# Learned estimates of DFT results for real and hypothetical materials (not first-principles results)

ML-HSE06 hybrid DFT gives chromium replacing copper in Cu3NbTe4 in P-43m (remark: further charges may be stable) an ε(0/+) − Ev of 0.18 eV.
ML-r2SCAN+rVV10 predicts that Er2TiS5 in Pnma has a hole mass of 0.69 mₑ.
ML-HSE06 + SOC predicts that InAs0.375P0.625/Cd0.625Mg0.375S0.5Se0.5 on InAs(001) (remark: this method failed a lab check) has a barrier height for electrons going from InAs0.375P0.625 to Cd0.625Mg0.375S0.5Se0.5 of 0.42 eV.
ML-r2SCAN meta-GGA predicts that a-ZrO2 with a Sr3Si overlayer (remark: a learned potential made the glass) has an unrelaxed work of adhesion of 2.99 J/m2.